| compound | symmetry | theory | hole mass [m_e] |
|---|---|---|---|
| YBiSc2S6 | Pmna | ML-r2SCAN+rVV10 | 0.95 |
| K3RbCeScF11 | P-1 | ML-r²SCAN | 24.8 |
| Li2BaPuCl8 | P2/m | ML-r2SCAN+rVV10 | 4.1 |
| Li4Y3AlH4N4 | P4/nmm | ML-r²SCAN | 0.64 |
| Y2V3SO13 | P1 | ML-r2SCAN+U | 14.4 |
| Rb2CuCoBr6 | P-1 | ML-r2SCAN+U | 1.14 |
| KSr3Br7 | Cmcm | ML-r2SCAN+rVV10 | 3.05 |
| RbP15 | R3 | ML-r2SCAN+rVV10 | 2.64 |